Machine-learning estimates, not calculations

estimated DFT-HSE06 predicts that Hf-site P adjacent to Hf-site Sn in monoclinic hafnium(IV) oxide (space group P2₁/c) has an Eb for P(Hf)³⁻ + Sn(Hf)²⁻ -> (P(Hf)–Sn(Hf))⁵⁻ (energy cost of separating the pair) of -0.45 eV.

ML-estimated DFT-HSE06 predicts that La on Al's site next to La on Al's site in theta-Al2O3 (space group C2/m) has an Eb for neutral pair from neutral constituents (energy cost of separating the pair) of 0.12 eV.